{"compound": "ZrNb₁₂C", "space_group": "I4/mmm", "system": "(0 0 1) facet", "method": "ML-r²SCAN", "surface energy per unit area [J/m^2]": 2.17}